About these data: all values are estimated by a machine-learned model of the named method and are neither calculated nor measured. Some random noise has been added.

For a system consisting of a single hydrogen interstitial at the TiSi₂/Ge(111) interface (remark: an idealized interface), the ML-estimated DFT (r2SCAN) minimum segregation energy (interface minus semiconductor interior, at the most favourable site) is about -0.72 eV.
For a single selenium atom replacing Si at the Si(001) face beneath a layer of HfGe (remark: an idealized interface), the interface segregation energy (lowest-energy interface site minus semiconductor bulk site) expected from ML-estimated DFT (r2SCAN) is -2.4 eV.
Applied to Li in an interstitial position next to W incorporated on the Ti sublattice in antiferrodistortive strontium titanate, ML-estimated hybrid DFT (HSE06) gives the E_bind for neutral pair from neutral constituents (isolated defects minus complex) as 2.18 eV.
If you need the work of adhesion (energy per area to part the interface into relaxed surfaces, leaving the impurity where the energy is lower) for Os(0001) on PtCoO₂(011̄2) with 7.2e14 atoms/cm² of carbon trapped beneath the film (remark: this method has passed no lab check, and failed one on pairs that react), ML-estimated r²SCAN+rVV10 gives 2.23 J m⁻².
We report the ML-estimated hybrid DFT (HSE06) association energy (positive = bound) for neutral pair from neutral constituents for Ga on Ge's site next to interstitial Pt in zinc-blende SiGe (F-43m, an ordered alloy) as about 1.3 eV.
In the case of Co(0001) bonded to WSi₂(001) with manganese at 2/3 monolayer coverage in between (remark: not checked against measurements), the relaxed work of separation (cost per unit area of detaching the film, with the impurity on the more favourable face) from ML-estimated DFT (r2SCAN) is 5.07 J m⁻².
The ML-estimated hybrid DFT (HSE06) data give the complex binding energy for neutral pair from neutral constituents (energy cost of separating the pair) for a defect pair of substitutional sulfur on the oxygen site and a native zirconium interstitial (S_O–Zr_i) in monoclinic ZrO2 (P21/c) as about 0.4 eV.
The ML-estimated r²SCAN+rVV10 work of separation for the Cu(001)/W₂C(111) interface after the addition of chlorine at 4.1 atoms per nm² (remark: this method has passed no lab check, and failed one on pairs that react) is 1.0 J m⁻².
In this work, the trap binding energy (last interstitial only, all species neutral, positive if trapped) for interstitial ruthenium trapped by the Sb3V complex in diamond-cubic Ge at the ML-estimated hybrid DFT (HSE06) level is 2.11 eV.
